formula  space group  functional  remark  result
K4Sr4BiV3O16  P1  ML-r2SCAN+U  -  E_f -2.58 eV/atom
Sr2AgO3  Immm  ML-DFT-HSE06  -  predicted energy gap 0.16 eV
F-43m AlSb (111)B on P6_3/mmc Ta4AlC3 (0001)  -  ML-r2SCAN+rVV10  this method failed a lab check  W_sep 2.86 J/m^2
amorphous Co50Zr33Hf17 oxide  -  ML-r2SCAN+rVV10  a learned potential made the glass  per-atom formation energy -2.90 eV/atom
amorphous Sn51Zn34Ga9Ag6 oxide  -  ML-r2SCAN+rVV10  a learned potential made the glass  Young modulus 115 GPa
H3O3Sc  P6_3/m  ML-DFT-r2SCAN  -  ε(0) 15.0
V (110)/AlF3 (01−12) interface  -  ML-r2SCAN+rVV10 with HSE06 band edges  -  n-type Schottky barrier height 3.09 eV
O6RbRh3(001)  C2/m  ML-RPBE  -  energy of nitrogen adsorption with the revised Perdew–Burke–Ernzerhof (RPBE) functional 2.99 eV